crystal; space group; system; functional; remark; result
CaTe2O5; Pbam; -; ML-r2SCAN, quasi-harmonic to first order; -; average linear CTE at 300 K (r2SCAN) 13.3 ×10⁻⁶ K⁻¹
trigonal BiCrZrO6 (bismuth chromium zirconium oxide); P-31c; (0001) slab, from the bulk band edges; ML-HSE06; -; ionization energy 6.85 eV
LiC2Te2O6F6 (2L); -; -; ML-r2SCAN+rVV10; this method failed a lab check; energy per unit area required to separate the layers 0.237 J/m²
monoclinic Cd2Mg3O5 (cadmium magnesium oxide); P2_1; -; ML-r2SCAN; -; ΔE_f -2.19 eV per atom
film of YAu on diamond(100); -; -; ML-r2SCAN; -; areal energy density of the interface 3.22 J/m²
P-3m1 HfS2(0001) on Im-3m Ta(111); -; -; ML-r2SCAN+rVV10; this method failed a lab check; work per unit area to separate the interface into two free surfaces 1.95 J/m²
Sr14Nb6O29; P1; -; ML-r2SCAN; -; electron effective mass 3.2 m_0
AgZnAl; P3m1; (01-11) surface; ML-r2SCAN; -; work function φ 4.27 eV
orthorhombic Al2SeO6; Pnnm; interstitial Se; ML-r2SCAN+rVV10 with HSE06 band edges; further charges may be stable; (0/1+) CTL above the VBM 3.13 eV
monoclinic In2GeTe6; C2/c; interstitial In, in the growth that favours it most; ML-r2SCAN+rVV10 with HSE06 band edges; further charges may be stable; formation energy (E_F = E_g/2) 1.19 eV
hexagonal NbN(10-10) grown on SrN2O6(100); -; -; ML-r2SCAN+rVV10; this method failed a lab check; work per unit area to separate the interface into two free surfaces 0.34 J/m²
monoclinic C12Cl13NO2; P2_1; -; ML-r2SCAN+rVV10; -; valence-band hole effective mass 9.1 m_0